ML estimates for materials that may not exist (not simulated directly)

Ta2SnGe (P21/m, no. 11) / ML-r2SCAN / maximum Drude plasma frequency: 3.13 eV
La4ZnAsO2 (P2/m) / ML-r²SCAN+rVV10 / maximum Drude plasma frequency: 2.58 eV
Ni47Ge16As (I4/mmm, no. 139) / ML-r2SCAN / maximum Drude plasma frequency: 2.60 eV
Hf3Co2RhAl3 (P-62m, no. 189) / ML-r2SCAN / maximum Drude plasma frequency: 3.98 eV
LaNi2RhB2 (Cmmm) / ML-r2SCAN / maximum Drude plasma frequency: 4.79 eV
Cu2TaO3 (P1, no. 1) / ML-r2SCAN / maximum Drude plasma frequency: 1.74 eV
Pt12Zn3Ge (P4/mmm, no. 123) / ML-r2SCAN / maximum Drude plasma frequency: 4.72 eV
Eu2ZnSi3 (Fmmm, no. 69) / ML-r2SCAN / maximum Drude plasma frequency: 2.45 eV
V3TcMo4 (P4/mmm, no. 123) / ML-r2SCAN / maximum Drude plasma frequency: 6.85 eV
Rh3In2Se2 (R-3m) / ML-r2SCAN / maximum Drude plasma frequency: 3.20 eV
La2AgAu4Ge3 (P-4m2, no. 115) / ML-r2SCAN / maximum Drude plasma frequency: 4.34 eV
Pt6MgFe2 (C2/m, no. 12) / ML-r2SCAN / maximum Drude plasma frequency: 4.63 eV
MgGa2Ge3 (C2/m, no. 12) / ML-r2SCAN / maximum Drude plasma frequency: 4.33 eV
Ba3Rh7Ir2 (R-3m, no. 166) / ML-r2SCAN / maximum Drude plasma frequency: 3.44 eV
Al2Zn10Ga9Si2Ni7 (Amm2, no. 38) / ML-r2SCAN / maximum Drude plasma frequency: 5.73 eV
Zr4PdSi (P4/mcc, no. 124) / ML-r2SCAN / maximum Drude plasma frequency: 3.14 eV
Mg6Sc9Ag8Au4 (Cmmm) / ML-r2SCAN / maximum Drude plasma frequency: 3.86 eV
Zn3CoMo3Ir2 (Cmmm, no. 65) / ML-r2SCAN / maximum Drude plasma frequency: 3.98 eV
LaCo2RhB2 (Cmmm, no. 65) / ML-r2SCAN / maximum Drude plasma frequency: 4.04 eV
BaMn2Ru4O11 (C2/c) / ML-r²SCAN+U / maximum Drude plasma frequency: 1.30 eV
Y6ZnIn5 (Cmmm, no. 65) / ML-r2SCAN / maximum Drude plasma frequency: 3.22 eV
LaFe2SnIr6Pd (Pm, no. 6) / ML-r2SCAN / maximum Drude plasma frequency: 3.23 eV
Ba3Ta2Ga3Sb3 (P6/mmm, no. 191) / ML-r2SCAN / maximum Drude plasma frequency: 2.52 eV
Sr2AlZnIrPt (P21, no. 4) / ML-r2SCAN / maximum Drude plasma frequency: 3.63 eV